Output of a DFT surrogate (not first-principles results).

ML-r2SCAN gives HfO2 with a BeSi3 overlayer, with 7 interfacial O atoms per nm² (remark: a learned potential made the glass; this method failed a lab check) a gate electrode EWF of 3.7 eV. ML-r2SCAN predicts that HfO2 with a crystalline PtAlN2 overlayer, with 7 interfacial O atoms per nm² (remark: a learned potential made the glass; this method failed a lab check) has a gate electrode EWF of 5.1 eV.